Estimated by a model fitted to DFT

Within surrogate HSE06, substitutional Al on the Si sublattice paired with Ba in place of one Si atom in silicon is found to have a binding energy (positive if they attract) (Al_Si(-1) + Ba_Si(+2) → Al_Si–Ba_Si(+1)) of 1.6 eV.

The nearest-neighbour configuration of a single F interstitial and Mo substituting for Zn in zinc-blende ZnTe was studied in estimated HSE06, where its binding energy at E_F = mid-gap equals 0.18 eV.

A vacancy on the Ga site paired with a Ni atom at an interstitial site in β-Ga2O3 was studied in ML-predicted HSE06 (remark: shallow levels aren't counted), where its +1/0 transition level relative to the CBM (downward) equals 3.01 eV.

Within estimated HSE06, the first-neighbour pair formed by the Mg_C substitutional defect and one H atom in an interstitial position in 4H-SiC (P63mc) (remark: shallow levels aren't counted) is found to have a +2/+1 charge-state transition energy above the VBM of 0.39 eV.

Within estimated HSE06, one La atom in place of a host Zr atom and a single In atom replacing Zr side by side in monoclinic ZrO2 (P21/c) is found to have a binding energy of the -2 complex of -0.03 eV.

A complex of a Cl_As substitution and W substituting for Al in zinc-blende AlAs was studied in ML-predicted HSE06, where its association energy for Cl_As(0) + W_Al(0) → Cl_As–W_Al(0) equals 1.23 eV.

As on O's site next to Sc on Hf's site in monoclinic HfO2 was studied in surrogate HSE06, where its pair binding energy (As_O(+5) + Sc_Hf(-1) → As_O–Sc_Hf(+4)) equals 1.86 eV.

The nearest-neighbour pair of a single Ga atom replacing O and substitutional Nb on the Zn site in wurtzite ZnO (P63mc) was studied in ML-estimated HSE06 (remark: shallow levels aren't counted), where its distance of the +1/0 level below the conduction band equals 0.09 eV.

Within ML-estimated HSE06, Sb replacing a Hf atom paired with Si on the Hf site in Hf0.5Zr0.5O2 in hafnia's polar orthorhombic form, with Hf and Zr in alternate (001) planes is found to have a complex binding energy, Sb_Hf(-1) + Si_Hf(0) → Sb_Hf–Si_Hf(-1) of 0.48 eV.

The B_Si-Be_Si pair in hafnon, HfSiO4 was studied in ML-HSE06 (remark: shallow levels aren't counted), where its position of the -2/-3 level above the VBM equals 2.42 eV.

Within ML-estimated HSE06, the Y_Al-Ni_i complex in wurtzite AlN is found to have a binding energy (positive if they attract) (between neutral defects) of 0.28 eV.

Within surrogate HSE06, the As_O-O_i pair in corundum (Al2O3) (remark: shallow levels aren't counted) is found to have an energy of the +3/+2 transition above the valence band top of 1.91 eV.

A complex of antimony replacing a silicon atom and a Cu_i interstitial in α-quartz SiO2 (P3221) was studied in surrogate HSE06, where its binding energy (positive if they attract) (Sb_Si(-1) + Cu_i(-1) → Sb_Si–Cu_i(-2)) equals 0.36 eV.

Within surrogate HSE06, a complex of a missing Mo atom and a Li atom at an interstitial site in 2H-MoS2 is found to have a binding energy of the pair in charge state -1 of 1.33 eV.

Within ML-estimated r2SCAN, Cr_int with charge +2 in GaAs (zinc-blende) is found to have a migration barrier of 0.72 eV.

A complex of Ca substituting for Ga and O at an interstitial site at nearest-neighbour separation in zinc-blende GaP was studied in estimated HSE06, where its complex binding energy, Ca_Ga(-1) + O_i(0) → Ca_Ga–O_i(-1) equals 0.28 eV.